Surrogate-model predictions

| compound | space group | system | method | E_bind for Fermi level at the host's own trapped hole's level (energy released on pairing) [eV] |
|---|---|---|---|---|
| monoclinic hafnium dioxide | P2₁/c | defect pair of an Al substitutional on Hf and a Li substitutional on Hf | ML-estimated DFT-HSE06 | 0.85 |